Surrogate-model predictions

At the estimated r2SCAN+rVV10 level, CuInSe2(110) grown on MgAl2O4(110) shows an ideal work of separation of 0.92 J m⁻². At the estimated r2SCAN+rVV10 level, GaSb(110) grown on SrZn2P2(0001) shows an ideal work of separation of 0.45 J m⁻². According to estimated r2SCAN+rVV10, WN(0001) grown on YCu5(11-21) has an ideal work of separation of 4.45 J m⁻². According to estimated r2SCAN+rVV10, VIr3(100) grown on cubic CdS(100) (remark: this method failed a lab check: work of separation) has an ideal work of separation of 3.07 J m⁻². According to estimated r2SCAN+rVV10, BaSnO3(110) grown on KO(110) has an ideal work of separation of 0.83 J m⁻². At the estimated r2SCAN+rVV10 level, HfGe2(010) grown on hexagonal MoS2(0001) (remark: this method failed a lab check: work of separation) shows an ideal work of separation of 0.89 J m⁻². According to estimated r2SCAN+rVV10, Nb3Se4(10-10) grown on NaCl(110) (remark: this method failed a lab check: work of separation) has an ideal work of separation of 0.6 J m⁻². According to estimated r2SCAN+rVV10, Na(110) on Zr-ended SrZrO3(101) (orthorhombic perovskite structure) (remark: this method failed a lab check: a work of adhesion's change between two substrates) has an ideal work of separation of 0.72 J m⁻². At the estimated r2SCAN+rVV10 level, I41/amd YSi2(001) on I4/mmm Mn3Ga(001) shows an ideal work of separation of 3.77 J m⁻². According to estimated r2SCAN+rVV10, CaMg2N2(0001) grown on hexagonal MoTe2(0001) has an ideal work of separation of 0.56 J m⁻². At the estimated r2SCAN+rVV10 level, VN(100) grown on ScRh3(100) shows an ideal work of separation of 2.9 J m⁻². At the estimated r2SCAN+rVV10 level, WB(001) grown on tetragonal HfO2(001) (remark: this method failed a lab check: work of separation) shows an ideal work of separation of 1.46 J m⁻².